Machine-learning estimates, not calculations

F-43m GaAs(111)A on Fd-3m Ge(111) was studied in estimated r²SCAN+rVV10, where its work of separation equals 1.5 J m⁻².
a film of Ni(111) on wurtzite-type GaN(101̄0) was studied in estimated r²SCAN+rVV10 (remark: this method failed its lab check), where its work of separation equals 2.55 J m⁻².
orthorhombic CuSe₂(010) grown on trigonal Ag₂BaS₂(0001) was studied in estimated r²SCAN+rVV10 (remark: this method failed a lab check: work of separation), where its work of separation equals 0.56 J m⁻².
Within estimated r²SCAN+rVV10, tetragonal NbAs(001) grown on cubic YPtSb(100) (remark: this method failed a lab check: work of separation) is found to have a work of separation of 2.88 J m⁻².
P63/mmc Ti2AlN(0001) on R-3m YOF(0001) was studied in estimated r²SCAN+rVV10 (remark: this method failed a lab check: work of separation), where its work of separation equals 1.09 J m⁻².
monoclinic BaTi₂O₅(101̄) grown on orthorhombic SrZrO₃(001) was studied in estimated r²SCAN+rVV10, where its work of separation equals 2.21 J m⁻².
hexagonal V₂AlC(0001) grown on cubic PtAl(110) was studied in estimated r²SCAN+rVV10, where its work of separation equals 4.12 J m⁻².
Fm-3m YSe(100) on Fm-3m TaN(100) was studied in estimated r²SCAN+rVV10, where its work of separation equals 1.15 J m⁻².